ML-r2SCAN+rVV10 gives Sn(100) on top of LiCl(110) (remark: this method failed a lab check) a work of separation (WoS) of 0.30 J m-2. ML-r2SCAN+rVV10 gives Al(111) on top of SrMoO3(110) (remark: this method failed a lab check) a work of separation (WoS) of 1.75 J m-2.